Approximate values from a learned model for possibly hypothetical materials:

According to ML-r2SCAN+rVV10 with HSE06 band edges, Pt (111) in contact with C (111) (diamond structure) has a Schottky barrier to the conduction band of 3.94 eV. At the ML-r2SCAN+rVV10 with HSE06 band edges level, Pt3Sn(111) on MgF2(100) (rutile structure) shows a Schottky barrier to the conduction band of 3.07 eV. According to ML-r2SCAN+rVV10 with HSE06 band edges, Rh(001) on MgTiO3(10−14) (ilmenite structure) has a Schottky barrier to the conduction band of 1.55 eV. According to ML-r2SCAN+rVV10 with HSE06 band edges, Tl (0001) in contact with MgWO₄ (010) (wolframite structure) has a Schottky barrier to the conduction band of 0.62 eV. At the ML-r2SCAN+rVV10 with HSE06 band edges level, Pt (001) in contact with Ca-ended CaZrO₃ (010) (orthorhombic perovskite structure) shows a Schottky barrier to the conduction band of 2.54 eV. According to ML-r2SCAN+rVV10 with HSE06 band edges, Ni (111) in contact with NaF (110) (rock salt structure) has a Schottky barrier to the conduction band of 3.43 eV. At the ML-r2SCAN+rVV10 with HSE06 band edges level, NiAl (110) in contact with LiNbO₃ (112̄0) (lithium niobate structure) shows a Schottky barrier to the conduction band of 0.75 eV. At the ML-r2SCAN+rVV10 with HSE06 band edges level, Rh(001) on Sc2O3(110) (bixbyite structure) shows a Schottky barrier to the conduction band of 2.64 eV. According to ML-r2SCAN+rVV10 with HSE06 band edges, Cu₃Au (111) in contact with PbF₂ (110) (fluorite structure) has a Schottky barrier to the conduction band of 2.53 eV. At the ML-r2SCAN+rVV10 with HSE06 band edges level, Ni(001) on SnO2(110) (rutile structure) shows a Schottky barrier to the conduction band of -0.09 eV. At the ML-r2SCAN+rVV10 with HSE06 band edges level, Au(001) on Y2Si2O7(110) (thortveitite structure) shows a Schottky barrier to the conduction band of 3.23 eV. At the ML-r2SCAN+rVV10 with HSE06 band edges level, Mo(110) on MgO(110) (rock salt structure) shows a Schottky barrier to the conduction band of 2.58 eV.